cubic Ag₃TaSe₄ [#215] / ML-r²SCAN and r²SCAN+rVV10 / static k value 5.42